Surrogate-model predictions

formula & symmetry & system & theory & remark & result \\
\hline
monoclinic HfO2 & P21/c & Al on Hf's site next to interstitial Co & ML-DFT-HSE06 & shallow levels aren't counted & (−/2−) thermodynamic transition level above the valence band edge 5.36 eV \\
SiC & P63mc & Mn migration by the vacancy mechanism, 4H, on Si's site, paired with a vacancy of Si, charge +2 & surrogate DFT-r2SCAN & - & migration barrier 5.33 eV \\